Approximate values from a learned model (not first-principles results)

| Crystal | Theory | Remark | φBn [eV] |
|---|---|---|---|
| R-3m PdCoO2(0001) on C2/c Nb2O5(100) | ML-r2SCAN+rVV10 with HSE06 band edges | this method failed a lab check | 0.69 |
| film of Ta₄AlC₃(0001) on LiBr(100), lattice match 2 | ML-r2SCAN+rVV10 with HSE06 band edges | this method failed a lab check | 2.01 |
| film of ZrH₂(101) on Cu₂CdSiSe₄(010) | ML-r2SCAN+rVV10 with HSE06 band edges | this method failed a lab check | 0.29 |
| Fm-3m Ca(110) on Im-3 IrP3(110) | ML-r2SCAN+rVV10 with HSE06 band edges | this method failed a lab check | 0.97 |
| film of ZrTe₂(0001) on SrO(100) | ML-r2SCAN+rVV10 with HSE06 band edges | this method failed a lab check | 3.90 |
| film of NdTe(100) on rhombohedral Ga₂O₃(0001) | ML-r2SCAN+rVV10 with HSE06 band edges | this method failed a lab check; 4f levels left out | 0.31 |
| film of TaP(001) on B(10-11) | ML-r2SCAN+rVV10 with HSE06 band edges | this method failed a lab check | 1.33 |
| film of La₂BiO₂(101) on SrS(100) | ML-r2SCAN+rVV10 with HSE06 band edges | this method failed a lab check | 0.85 |
| film of Hf₃Si₂(110) on rhombohedral CuAlO₂(01-12) | ML-r2SCAN+rVV10 with HSE06 band edges | this method failed a lab check | 1.32 |
| film of Ti₂GaN(10-10) on AlPO₄(0001) | ML-r2SCAN+rVV10 with HSE06 band edges | this method failed a lab check | 2.52 |
| film of In(110) on Na₂PtO₂(011), lattice match 4 | ML-r2SCAN+rVV10 with HSE06 band edges | this method failed a lab check | 1.88 |
| Cmc21 MoP2(111) on P63/mmc LaSeF(10-12) | ML-r2SCAN+rVV10 with HSE06 band edges | this method failed a lab check | 0.60 |